{"compound": "PuSn2F8", "space_group": "C2/m", "method": "ML-r2SCAN+rVV10", "electron density of states mass [m_e]": 22}
{"compound": "SrLi2O4", "space_group": "I4_1/a", "method": "ML-r²SCAN", "electron density of states mass [m_e]": 4}
{"compound": "Tl3CrH6", "space_group": "P-43m", "method": "ML-r2SCAN+U", "electron density of states mass [m_e]": 1.2}
{"compound": "Ga3HfBr7", "space_group": "Pm", "method": "ML-r2SCAN+rVV10", "electron density of states mass [m_e]": 3}
{"compound": "Al2PoTe4", "space_group": "I4/m", "method": "ML-r2SCAN+rVV10", "electron density of states mass [m_e]": 1.2}
{"compound": "BiGaO3", "space_group": "Pnma", "method": "ML-r2SCAN+U", "electron density of states mass [m_e]": 0.8}
{"compound": "KMoO(P2O7)", "space_group": "P2_1/c", "method": "ML-r2SCAN+U", "electron density of states mass [m_e]": 15}
{"compound": "Sr2CaCl6", "space_group": "P4_2/mnm", "method": "ML-r2SCAN+rVV10", "electron density of states mass [m_e]": 0.5}
{"compound": "SrZnGa2S5", "space_group": "P2_12_12_1", "method": "ML-r²SCAN", "electron density of states mass [m_e]": 0.4}
{"compound": "KBeAs", "space_group": "P6_3/mmc", "method": "ML-r2SCAN+rVV10", "electron density of states mass [m_e]": 1.5}
{"compound": "YNbBi3Mo2O14", "space_group": "Cc", "method": "ML-r²SCAN", "electron density of states mass [m_e]": 3}
{"compound": "MnNb3Te7H7O20", "space_group": "F-43m", "method": "ML-r2SCAN+U+rVV10", "electron density of states mass [m_e]": 5}
{"compound": "BaMoSi4O10", "space_group": "P4/ncc", "method": "ML-r2SCAN+U", "electron density of states mass [m_e]": 0.7}
{"compound": "CaSn(SO4)3", "space_group": "R3", "method": "ML-r²SCAN", "electron density of states mass [m_e]": 0.7}
{"compound": "NaLi2InCl4", "space_group": "P2/m", "method": "ML-r2SCAN+rVV10", "electron density of states mass [m_e]": 0.9}
{"compound": "LaNbO4", "space_group": "P2/c", "method": "ML-r²SCAN", "electron density of states mass [m_e]": 3}
{"compound": "C7Te4NFO", "space_group": "P6_3/m", "method": "ML-r2SCAN+rVV10", "electron density of states mass [m_e]": 3}
{"compound": "Sr2TmPaO6", "space_group": "P2_1/c", "method": "ML-r²SCAN", "electron density of states mass [m_e]": 27}
{"compound": "CdFeF4", "space_group": "I4/mcm", "method": "ML-r2SCAN+U", "electron density of states mass [m_e]": 0.4}
{"compound": "CuScS2", "space_group": "Pnma", "method": "ML-r²SCAN", "electron density of states mass [m_e]": 2.2}
{"compound": "KNa2SnO2", "space_group": "Pnnm", "method": "ML-r²SCAN", "electron density of states mass [m_e]": 2.5}
{"compound": "Rb4IrPu3O8", "space_group": "R-3m", "method": "ML-r²SCAN", "electron density of states mass [m_e]": 8}
{"compound": "BaV2Se4", "space_group": "P3", "method": "ML-r²SCAN", "electron density of states mass [m_e]": 7}
{"compound": "Gd5Ga4Mo4O24", "space_group": "C2", "method": "ML-r2SCAN+U", "electron density of states mass [m_e]": 6}